ZrO2 with a crystalline CuNb metal gate; ML-r²SCAN (remark: a learned potential made the glass; this method failed a lab check); effective work function of the metal on the dielectric 3.76 eV
Ta3Nb on amorphous SiO2; ML-r²SCAN (remark: a learned potential made the glass; this method failed a lab check); effective work function of the metal on the dielectric 4.00 eV
ZrO2 with an Ir3Mg metal gate; ML-r²SCAN (remark: a learned potential made the glass; this method failed a lab check); effective work function of the metal on the dielectric 4.12 eV
Al2O3 with a PdZr metal gate; ML-r²SCAN (remark: a learned potential made the glass; this method failed a lab check); effective work function of the metal on the dielectric 3.87 eV
Al2O3 with a largely disordered PbW metal gate, with 7 O/nm² at the interface; ML-r²SCAN (remark: a learned potential made the glass; this method failed a lab check); effective work function of the metal on the dielectric 4.67 eV
Mn3Ti on amorphous ZrO2; ML-r²SCAN (remark: a learned potential made the glass; this method failed a lab check); effective work function of the metal on the dielectric 3.95 eV
ZrO2 with an Ag3Cr metal gate; ML-r²SCAN (remark: a learned potential made the glass; this method failed a lab check); effective work function of the metal on the dielectric 4.02 eV
ZrO2 with a crystalline Ta3Mg metal gate, with 4.5 O/nm² at the interface; ML-r²SCAN (remark: a learned potential made the glass; this method failed a lab check); effective work function of the metal on the dielectric 3.64 eV
VAu on amorphous ZrO2; ML-r²SCAN (remark: a learned potential made the glass; this method failed a lab check); effective work function of the metal on the dielectric 4.18 eV
HfO2 with an Y3Ag metal gate; ML-r²SCAN (remark: a learned potential made the glass; this method failed a lab check); effective work function of the metal on the dielectric 3.30 eV
Al2O3 with a largely disordered Be3Pt metal gate, with 4.5 O/nm² at the interface; ML-r²SCAN (remark: a learned potential made the glass; this method failed a lab check); effective work function of the metal on the dielectric 4.06 eV
AgIn on amorphous HfO2 with 7 O/nm² between them; ML-r²SCAN (remark: a learned potential made the glass; this method failed a lab check); effective work function of the metal on the dielectric 5.07 eV
Al2O3 with a largely disordered La metal gate; ML-r²SCAN (remark: a learned potential made the glass; this method failed a lab check); effective work function of the metal on the dielectric 3.36 eV
crystalline HfTaN2 on amorphous Al2O3 with 4.5 O/nm² between them; ML-r²SCAN (remark: a learned potential made the glass; this method failed a lab check); effective work function of the metal on the dielectric 4.50 eV
HfO2 with a crystalline HfV metal gate; ML-r²SCAN (remark: a learned potential made the glass; this method failed a lab check); effective work function of the metal on the dielectric 3.57 eV
HfO2 with a Fe3Be metal gate; ML-r²SCAN (remark: a learned potential made the glass; this method failed a lab check); effective work function of the metal on the dielectric 4.00 eV
TiV on amorphous SiO2; ML-r²SCAN (remark: a learned potential made the glass; this method failed a lab check); effective work function of the metal on the dielectric 3.77 eV
Os3La on amorphous ZrO2; ML-r²SCAN (remark: a learned potential made the glass; this method failed a lab check); effective work function of the metal on the dielectric 3.63 eV
HfSiO4 with a WSi3 metal gate, with 4.5 O/nm² at the interface; ML-r²SCAN (remark: a learned potential made the glass; this method failed a lab check); effective work function of the metal on the dielectric 4.44 eV
Al2O3 with a HfZr metal gate; ML-r²SCAN (remark: a learned potential made the glass; this method failed a lab check); effective work function of the metal on the dielectric 3.69 eV
Al2O3 with a crystalline Nb3W metal gate, with 4.5 O/nm² at the interface; ML-r²SCAN (remark: a learned potential made the glass; this method failed a lab check); effective work function of the metal on the dielectric 4.18 eV
HfO2 with a Ti3In metal gate; ML-r²SCAN (remark: a learned potential made the glass; this method failed a lab check); effective work function of the metal on the dielectric 3.61 eV
HfO2 with an Au3Mg metal gate; ML-r²SCAN (remark: a learned potential made the glass; this method failed a lab check); effective work function of the metal on the dielectric 4.02 eV
Al2O3 with a largely disordered HfRu metal gate; ML-r²SCAN (remark: a learned potential made the glass; this method failed a lab check); effective work function of the metal on the dielectric 3.82 eV
HfO2 with a Mo3Ag metal gate; ML-r²SCAN (remark: a learned potential made the glass; this method failed a lab check); effective work function of the metal on the dielectric 3.86 eV
SiO2 with a W3V metal gate; ML-r²SCAN (remark: a learned potential made the glass; this method failed a lab check); effective work function of the metal on the dielectric 4.10 eV
Al2O3 with a crystalline Ni3Ta metal gate; ML-r²SCAN (remark: a learned potential made the glass; this method failed a lab check); effective work function of the metal on the dielectric 4.33 eV
ZrO2 with a TiSi metal gate; ML-r²SCAN (remark: a learned potential made the glass; this method failed a lab check); effective work function of the metal on the dielectric 3.87 eV
SiO2 with an Ag3Y metal gate; ML-r²SCAN (remark: a learned potential made the glass; this method failed a lab check); effective work function of the metal on the dielectric 3.60 eV
HfO2 with a ZrPt metal gate; ML-r²SCAN (remark: a learned potential made the glass; this method failed a lab check); effective work function of the metal on the dielectric 3.63 eV
HfSiO4 with a Fe3Sr metal gate; ML-r²SCAN (remark: a learned potential made the glass; this method failed a lab check); effective work function of the metal on the dielectric 3.66 eV
Al2O3 with a crystalline TaC metal gate, with 2 O/nm² at the interface; ML-r²SCAN (remark: a learned potential made the glass; this method failed a lab check); effective work function of the metal on the dielectric 4.93 eV